At the ML-r2SCAN level, InAgZnP₂ (11-20) [P3m1, no. 156] shows a predicted surface bandgap Eg of 0.3 eV.
At the ML-r2SCAN level, the (021) surface plane of zinc pyrovanadate (Zn₂V₂O₇) [C2/m, no. 12] shows a predicted surface bandgap Eg of 2.2 eV.
According to ML-r2SCAN+rVV10, C₆H₈BrCuO₂ (100) [C2/c, no. 15] has a predicted surface bandgap Eg of 2.0 eV.
According to ML-r2SCAN, the (11-20) surface of NaCa3OsO6 [R-3c] has a predicted surface bandgap Eg of 1.4 eV.